Surrogate-model predictions

compound; system; theory; result
baddeleyite-type HfO2; Al_Hf-Lu_Hf complex; ML-estimated HSE06; E_bind (Al_Hf^× + Lu_Hf^× → (Al_Hf–Lu_Hf)^×, positive = bound) 1.52 eV
4H-SiC; Se_Si-Va_C complex; ML-estimated HSE06; E_bind (Fermi energy at mid-gap, positive = bound) 2.45 eV